Estimates, from a fitted model

Columns: ML-estimated static relative permittivity; ML-estimated band-gap energy [electron volts]; ML-estimated thermal conductivity [W/(m K)]
ZnBiO3 (C2/c, monoclinic), 26.7, 1.80, 2.1
B3C2SN5, 4.12, 4.49, 13
Ce2Hf2V2O13, 18.3, 2.69, 3.3
HgPdSe2, 19.9, 0.58, 1.4
Zn3Al4O9, 8.7, 5.60, 11
ErTaRuO6, 23.0, 1.13, 2.7
GdYbO3, 20.8, 4.27, 3.7
FeSc2O4 (Fd-3m, cubic), 14.1, 2.79, 5.7
La2MgCuO6, 22.4, 1.33, 4.0
LaO2, 16.4, 4.47, 6.0
K3Ba2Bi2I2Br11, 12.1, 2.82, 0.31
Cu3Ca2Ta4O15, 41.2, 2.33, 2.4
YbAl3O6, 12.0, 4.23, 6.9
MnC5Se5, 5.1, 2.74, 3.0
Tb2ZnO4, 13.1, 4.23, 4.0
Mo0.08PbW0.92O4, 28.6, 3.88, 1.4